Output of a DFT surrogate (not first-principles results).

At the ML-r²SCAN level, Na2Nb9AgO24 [#57] shows an electron density of states mass of 3.1 m_e. At the ML-r²SCAN level, Zr3Zn7Ag3SnPd3 [#59] shows a unscreened plasma energy of free electrons of 3.37 eV. According to ML-r²SCAN, YCo2Cu3 [#191] has an interband ε2 (1.25 eV) of 32.1. According to ML-r²SCAN+U, Cs2Tl2O7 [P212121] has an elastic constant (C13) of 23 GPa.